Estimated by a model fitted to DFT

crystal  functional  remark  work of separation W_sep [J m-2]
tetragonal Sr₂ZnN₂(001)/orthorhombic Rb₂Se₃(010) interface  ML-r2SCAN+rVV10  -  0.46
rock-salt ThP(100)/trirutile MgSb₂O₆(001) interface  ML-r2SCAN+rVV10  this method failed a lab check: work of separation  3.45